| Crystal | Symmetry | System | Method | Remark | Estimated surface band gap [eV] |
|---|---|---|---|---|---|
| CaInGaF6(2-1-14) surface | P312, #149 | - | ML-r2SCAN+U | - | 4.0 |
| spinel Ni2GeO4(311) surface | - | - | ML-r2SCAN+U | - | 1.4 |
| Gd3ScO6 | Ia-3 | (110) surface | ML-r2SCAN meta-GGA | - | 3.1 |
| Mg3Ge2Si4(010) surface | P2_1/c, #14 | - | ML-r2SCAN meta-GGA | - | 0.5 |
| Sc2FeS4(110) surface | Cmc2_1, #36 | - | ML-r2SCAN meta-GGA | - | 0.4 |
| Ca3Ga3N5(1-10) surface | P-1, #2 | - | ML-r2SCAN meta-GGA | - | 1.6 |
| CoS(104) surface | P4_2/mmc, #131 | - | ML-r2SCAN meta-GGA | - | 0.3 |
| MgZn2Te3(110) surface | Cmc2_1, #36 | - | ML-r2SCAN meta-GGA | - | 2.3 |
| Mg2GaSbN4 | I-42m | (101) surface | ML-r2SCAN meta-GGA | - | 0.8 |
| Gd6CoO12(0001) surface | R-3, #148 | - | ML-r2SCAN meta-GGA | - | 0.4 |
| B3 MgTe(110) surface | - | - | ML-r2SCAN meta-GGA | - | 3.0 |
| AlWO4(111) surface | Cmmm, #65 | - | ML-r2SCAN+U | - | 1.8 |
| KMgNiAtO6 | P312 | (0001) surface | ML-r2SCAN+U | - | 1.4 |
| ordered Mg0.4Zn0.6Se(100) surface | I-4m2, #119 | - | ML-r2SCAN+rVV10 | - | 2.3 |
| K3BS3(001) surface | C2/c, #15 | - | ML-r2SCAN meta-GGA | - | 2.8 |
| YAs2(102) surface | P2_1/c, #14 | - | ML-r2SCAN+rVV10 | - | 0.0 |
| NaDyTe2(10-11) surface | R-3m, #166 | - | ML-r2SCAN+rVV10 | 4f levels left out | 1.5 |
| Al2S3(01-15) surface | R-3m, #166 | - | ML-r2SCAN+rVV10 | - | 1.8 |
| Na3SnTe3(10-2) surface | P2_1/c, #14 | - | ML-r2SCAN+rVV10 | - | 1.6 |
| LiCu2AsS4 | I-42m | (001) surface | ML-r2SCAN meta-GGA | - | 0.7 |
| LaAsO3(11-1) surface | P2_1/m, #11 | - | ML-r2SCAN meta-GGA | - | 3.1 |
| SrSbNbO6(110) surface | P312, #149 | - | ML-r2SCAN meta-GGA | - | 2.6 |
| LiPdGaF6 | P-31c | (11-22) surface | ML-r2SCAN meta-GGA | - | 1.3 |
| SrFe2(SeO3)4(10-2) surface | P2/c, #13 | - | ML-r2SCAN+U | - | 2.3 |
| Sc3TeI7(11-22) surface | P3m1, #156 | - | ML-r2SCAN+rVV10 | - | 1.5 |
| BrHgSbF6(10-10) surface | P-31c, #163 | - | ML-r2SCAN meta-GGA | - | 2.1 |
| BNbO4(11-2) surface | C2/c, #15 | - | ML-r2SCAN meta-GGA | - | 3.4 |
| ZnS2O5(11-1) surface | C2/c, #15 | - | ML-r2SCAN meta-GGA | - | 3.6 |
| Ag2S2O7(010) surface | P-1, #2 | - | ML-r2SCAN meta-GGA | - | 2.9 |
| Si2ON2(001) surface | C2/c, #15 | - | ML-r2SCAN meta-GGA | - | 2.9 |
| Hf7TeO16(110) surface | C2, #5 | - | ML-r2SCAN meta-GGA | - | 3.1 |
| Cu2CaSiSe2S2(10-2) surface | C2, #5 | - | ML-r2SCAN meta-GGA | - | 1.5 |